| crystal | symmetry | method | interband ε2 (2 eV) |
|---|---|---|---|
| Y4HfFe3Ni4Ge9 | I-4m2 | ML-DFT (r2SCAN) | 17.4 |
| Mn2NiSi | I-4m2 | ML-DFT (r2SCAN) | 22.3 |
| ScMg5P | P4/mmm | ML-DFT (r2SCAN) | 18.2 |
| Sc2Rh3Cu | P-3m1 | ML-DFT (r2SCAN) | 18.4 |